ML-DFT (r2SCAN) predicts that glassy (ZrO2)0.478(TiO2)0.411(Al2O3)0.111 (remark: a learned potential made the glass) has a static dielectric constant of 22.0. ML-DFT (r2SCAN) gives glassy (ZrO2)0.674(Y2O3)0.163(SiO2)0.163 (remark: a learned potential made the glass) a static dielectric constant of 19.3. ML-DFT (r2SCAN) predicts that amorphous Bi40Al27Ta18Mg15 oxide (remark: a learned potential made the glass) has a static dielectric constant of 18.8. ML-DFT (r2SCAN) predicts that glassy (Ta2O5)0.56(Lu2O3)0.38(Al2O3)0.06 (remark: a learned potential made the glass) has a static dielectric constant of 16.2. ML-DFT (r2SCAN) gives glassy (P2O5)0.62(La2O3)0.38 (remark: a learned potential made the glass) a static dielectric constant of 10.5. ML-DFT (r2SCAN) gives glassy Si0.8Ge0.2O1.381N0.413 (remark: a learned potential made the glass) a static dielectric constant of 5.25. ML-DFT (r2SCAN) gives glassy Si33C20N24H23 (at.%, ρ = 2.728 g/cm³) (remark: a learned potential made the glass) a static dielectric constant of 8.3. ML-DFT (r2SCAN) predicts that glassy (ZrO2)0.765(Y2O3)0.235 (remark: a learned potential made the glass) has a static dielectric constant of 22.1. ML-DFT (r2SCAN) gives glassy (Nb2O5)0.361(TiO2)0.639 (remark: a learned potential made the glass) a static dielectric constant of 27.8. ML-DFT (r2SCAN) predicts that glassy Si32Te44Se24 (remark: a learned potential made the glass) has a static dielectric constant of 8.6. ML-DFT (r2SCAN) predicts that amorphous Ta79Ge16Ti5 oxide (remark: a learned potential made the glass) has a static dielectric constant of 16.6. ML-DFT (r2SCAN) gives amorphous La47Zr24Ti15Y14 oxide (remark: a learned potential made the glass) a static dielectric constant of 23.8. ML-DFT (r2SCAN) gives amorphous Hf88Ni12 oxide (remark: a learned potential made the glass) a static dielectric constant of 19.1. ML-DFT (r2SCAN) gives glassy Sn28As34Te38 (remark: a learned potential made the glass) a static dielectric constant of 34.4. ML-DFT (r2SCAN) predicts that glassy Si0.95Hf0.05O1.217N0.522 (remark: a learned potential made the glass) has a static dielectric constant of 5.58. ML-DFT (r2SCAN) predicts that glassy (In2O3)0.41(BaO)0.507(Ga2O3)0.082 (remark: a learned potential made the glass) has a static dielectric constant of 14.7.